Machine-learning estimates, not calculations

formula  theory  remark  result
Tl(0001)/KCl(110) interface  ML-r2SCAN+rVV10  this method failed a lab check: a work of adhesion's change between two substrates  interface separation energy 0.33 J/m2
Fd-3m LaRh2(111) on Fm-3m HfB12(111)  ML-r2SCAN+rVV10  -  work of separation per unit area 4.62 J/m2